Predictions of a model fitted to DFT for possibly hypothetical materials:

crystal  symmetry  theory  effective mass of electrons [m₀]
Sr2PaRb2Te6  C2/m, No. 12  ML-r2SCAN+rVV10  9.7
KScW2O8  C2/c  ML-r2SCAN  3.5
In2Tl2AlNpBr10  P1, No. 1  ML-r2SCAN+rVV10  18.0
CaDy2SrO5  Pnma, No. 62  ML-r2SCAN  0.87